Crystal & Symmetry & System & Method & Remark & Transition level above valence band (+1/0) [eV] \\
\hline
Cu$_3$GeO$_4$ & P2/m & point defect In$_\text{Cu}$ & ML-hybrid DFT (HSE06) & further charges may be stable & 1.38 \\
C$_{18}$H$_{12}$N$_6$O$_4$Zn & C2 & point defect V$_\text{O}$ & ML-r²SCAN with HSE06 band edges & further charges may be stable & 0.93 \\